Ca5ZnSe6 (C2/m, no. 12); ML-r²SCAN; mh*: 1.05 m_e